Compound  Symmetry  Method  Result
Cs2F6PuRb  Fm-3m  ML-DFT-HSE06  predicted band gap 3.31 eV
O8Ra2Tc3  Cmmm  ML-DFT-HSE06  formation enthalpy -1.96 eV atom⁻¹